Surrogate-model predictions

Crystal, Symmetry, System, Method, Remark, Result
HfO2, Pca21, interstitial C next to interstitial Cr, ML-HSE06, shallow levels aren't counted, E(1+/0) - E_VBM 3.27 eV
gallium mononitride, -, hafnium–hafnium defect pair (Hf_Ga–Hf_Ga), ML-HSE06, -, Eb (> 0 is attractive) for Fermi level in the middle of the gap -0.37 eV
3C-SiC, F-43m, Zn on C's site next to interstitial Co, estimated HSE06, -, Eb (> 0 is attractive) for (Zn_C-Co_i) (q = +3) from Zn_C (q = +1) + Co_i (q = +2) 0.51 eV
baddeleyite (zirconium(IV) oxide), -, titanium–barium defect pair (Ti_Zr–Ba_Zr), ML-estimated HSE06, -, Eb (> 0 is attractive) for Fermi level at the host's own trapped hole's level 0.05 eV
ordered Hf0.5Zr0.5O2, "Pc, No. 7", "yttrium–lutetium defect pair (Y_Hf–Lu_Hf), an ordered alloy", ML-predicted HSE06, -, Eb (> 0 is attractive) for Fermi level in the middle of the gap -0.18 eV
bixbyite diindium trioxide, "Ia-3, No. 206", vacancy–zinc defect pair (V_In–Zn_In), surrogate HSE06, -, Eb (> 0 is attractive) for (Zn_In-V_In) (q = -1) from Zn_In (q = -1) + V_In (q = 0) 0.5 eV
elemental silicon, -, "migration of the Sb_Si–V_Si pair, 2+ charge state", surrogate r²SCAN, -, migration barrier 1.6 eV
aluminium nitride, -, nitrogen–aluminum defect pair (N_i–Al_N), ML-estimated HSE06, -, Eb (> 0 is attractive) for (Al_N-N_i) (q = 0) from Al_N (q = +1) + N_i (q = -1) 3.91 eV
zinc-blende AlAs, F-43m, Si on Al's site next to interstitial K, ML-predicted HSE06, shallow levels aren't counted, E(2+/0) - E_VBM 1.88 eV
monoclinic gallium sesquioxide, -, tungsten–carbon defect pair (W_Ga–C_Ga), ML-predicted HSE06, -, Eb (> 0 is attractive) for Fermi level in the middle of the gap 0.12 eV